Machine-learning estimates, not calculations

argutite (GeO2), extra, interstitial fluorine atom beside gallium at an oxygen site by estimated HSE06 (remark: shallow levels aren't counted) => transition level below conduction band (0/-1) 0.88 eV